Rough figures, taken from calculations and perturbed at random.

The entry for vacancy-mediated germanium diffusion on the gallium sublattice in gallium(III) oxide (C2/m, β-phase, charge state -2) records the approximate DFT (r2SCAN) highest saddle-point energy for solute jumps as 3.05 eV.
Our approximate r2SCAN (VASP, relaxed) estimate of the shift in the Schottky barrier for electrons for sample 19 of the Si/amorphous Ti0.50Si0.50 junction with Si replaced by In at site 1 of the film (neighbour shell of 3 Ti and 2 Si) is 0.2 eV.
Going by approximate hybrid DFT (HSE06), the complex binding energy (positive if bound) for neutral defects for a complex of a substitutional titanium impurity at the aluminum site and an interstitial hydrogen atom in α-aluminum oxide (R-3c) should be about 1.9 eV.
Note on tin occupying Ge or Si lattice sites at the interface of germanium on (110)-oriented silicon (1.59 x 10^14 cm^-2): site energy when replacing a host atom in the third silicon atomic layer, with the main interface site taken as zero with approximate hybrid DFT (HSE06) is 0.02 eV.
The (+2/0) thermodynamic transition level above the valence band edge for a complex of a substitutional fluorine impurity at the oxygen site and an interstitial hydrogen atom in cubic yttria (Ia-3), according to approximate DFT (r2SCAN), is 2.17 eV.
Our approximate DFT (r2SCAN) estimate of the lowest total energy found for defects 3.87 Å apart minus that of the nearest pair in the +1 charge state for a complex of a substitutional aluminum impurity at the titanium site and an oxygen-site vacancy in anatase titanium dioxide is 0.3 eV.
Property: binding energy between a solute atom and a vacancy (positive if favourable); system: vacancy-mediated palladium diffusion on the tantalum sublattice in tantalum (Im-3m, bcc); approximate DFT (r2SCAN) value: 0.27 eV.
If approximate hybrid DFT (HSE06) is used for In substituting for Ge or Si at the Si/Si0.75Ge0.25(001) interface (1.66 x 10^14 cm^-2) (remark: the alloy is an ordered stand-in), the resulting ΔE_seg (bulk Si → interface) is -0.24 eV.
The approximate r2SCAN+rVV10 with HSE06 band edges prediction for the conduction-band edge of MoSSe above that of antimonene of MoSSe/antimonene bilayer is about -0.46 eV.
For the complex binding energy (positive if bound) for neutral defects of a complex of a substitutional strontium impurity at the lanthanum site and a lanthanum-site vacancy in A-lanthana (remark: the host may rearrange around Sr_La–v_La(0); the host may rearrange around v_La(0)), approximate hybrid DFT (HSE06) yields about 1.27 eV.
Question: For a complex of a substitutional carbon impurity at the aluminum site and a substitutional germanium impurity at the aluminum site in alpha-aluminum oxide (remark: C_Al–Ge_Al(-2) has rearranged away from the named sites; the host may rearrange around C_Al–Ge_Al(-2)), what is the metastable (-1/-2) thermodynamic transition level above the valence band edge in approximate hybrid DFT (HSE06)? Answer: about 5.1 eV.
Method: approximate PBE0; property: complex binding energy (positive if bound) for F_O^{+1} + Nb_Zr^{-1} → (F_O–Nb_Zr)^{0}; structure: F on O's site next to Nb on Zr's site in monoclinic ZrO2 (P21/c); value: 0.14 eV.
Note on Mg on Zr's site next to Ti on Zr's site in monoclinic ZrO2 (P21/c): (0/-2) thermodynamic transition level above the valence band edge with approximate PBE0 is about 1.48 eV.
Density functional theory with approximate r2SCAN+rVV10 with HSE06 band edges puts the n-type Schottky barrier height for TiSi2 (010) (Cmcm) on top of SrBi2Ta2O9 (100) (Cmc2_1) (remark: this method failed a lab check: a barrier's change between two metals on one substrate) at 0.5 eV.
In this work, the complex binding energy (positive if bound) for Hf_Si^{0} + Na_i^{-1} → (Hf_Si–Na_i)^{-1} for a complex of a substitutional hafnium impurity at the silicon site and an interstitial sodium atom in alpha-quartz silica (P3_221) (remark: the host may rearrange around Hf_Si–Na_i(-1); the host may rearrange around Na_i(-1)) at the approximate hybrid DFT (HSE06) level is about 1.0 eV.
In this work, the relative energy E_rel at the silicon site in the 1st atomic plane of Si0.75Ge0.25 (main interface site taken as zero) for In in place of Ge or Si at the interface of Si0.75Ge0.25 on Si(001) (1.69×10¹⁴ per cm²) (remark: the alloy is an ordered stand-in) at the approximate DFT (r2SCAN) level is about 0.02 eV.
Approximate DFT (r2SCAN) puts the metastable (+1/0) thermodynamic transition level above the valence band edge for a complex of a titanium-site vacancy and an interstitial hydrogen atom in rutile titanium dioxide (P4_2/mnm) (remark: sensitive to the host's soft mode; the host may rearrange around v_Ti–H_i(+1); the host may rearrange around v_Ti–H_i(0)) at about 0.19 eV.
The entry for crystalline RhTa on amorphous Al2O3 (remark: a learned potential made the glass) records the approximate DFT (r2SCAN) work per unit area to separate the interface without relaxation as about 3.0 J m-2.
